Machine-learning estimates, not calculations

wurtzite AlN [P63mc], substitutional Nb on the Al site and the H interstitial side by side / ML-estimated HSE06 (remark: shallow levels aren't counted) / distance of the +1/0 level below the conduction band: 1.84 eV
zinc-blende InP, As_P-Na_In pair / estimated HSE06 (remark: shallow levels aren't counted) / ε(-1/-2) measured down from the conduction band edge: 0.78 eV
wurtzite GaN [P63mc], first-neighbour pair formed by a single Na atom replacing Ga and Sc on the Ga sublattice / ML-HSE06 (remark: shallow levels aren't counted) / energy of the 0/-1 transition below the conduction band bottom: 2.57 eV
monoclinic ZrO2 [P21/c], Ba_Zr-Cu_Zr complex / estimated HSE06 (remark: shallow levels aren't counted) / charge transition level (0/-1) below the conduction band minimum: 4.29 eV
HfZrO4 [Pc], Na on Hf's site next to a vacancy of Zr, an ordered alloy / estimated HSE06 (remark: shallow levels aren't counted) / -3/-4 level below the conduction band minimum: 3.4 eV